formula	symmetry	case	method	remark	result
F-43m InAs(110) on C2/m Ga2O3(100)	-	-	ML-r2SCAN+rVV10 with HSE06 band edges	-	valence offset (film less substrate) 2.8 eV
fcc copper	-	dilute Ni dopant	ML-r2SCAN meta-GGA	-	heat of solution from its element 0.1 eV
hexagonal cadmium sulfide (112̄0)/orthorhombic ruthenium diphosphide (101) heterostructure	-	-	ML-r2SCAN+rVV10 with HSE06 band edges	-	valence offset (film less substrate) -1.2 eV
benzenesulfonamide (C₆H₇NO₂S)	Pc	-	ML-HSE06 hybrid DFT	-	estimated band gap 4.9 eV
europium in contact with H-terminated diamond (111)	-	-	ML-r2SCAN with HSE06 band edges	this method failed a lab check	electron barrier 3.5 eV
LaYZn2Cu2Ni6	P2/m	-	ML-r2SCAN, quasi-harmonic to first order	-	mean linear thermal expansion at 300 K by r2SCAN 12 10⁻⁶/K
tetragonal potassium azide (112)/monoclinic Ag₂ZnSiO₄ (010) heterostructure	-	-	ML-r2SCAN+rVV10 with HSE06 band edges	-	valence offset (film less substrate) -0.1 eV
Ba5Pb3	I4/mcm	-	ML-r2SCAN meta-GGA	-	shear modulus 12 GPa
LaSc₀.₂₅Al₀.₇₅O₃/LaY₀.₇₅Al₀.₂₅O₃ interface grown on KTaO₃(001)	-	-	an ML model of a dielectric-dependent hybrid + spin-orbit coupling	this method failed a lab check	hole barrier from the first layer into the second 0.0 eV
Na₄NiWO₆	P1̄	-	ML-r2SCAN+U	-	mean electron effective mass 6 m_e
YCu2 on Cd2SeTe(110)	-	-	ML-r2SCAN meta-GGA	-	interface energy -0.9 J/m²
NiOs/a-Al₂O₃, interfacial oxygen 4.5 nm⁻²	-	-	ML-r2SCAN meta-GGA	a learned potential made the glass; this method failed a lab check	effective work function 5.3 eV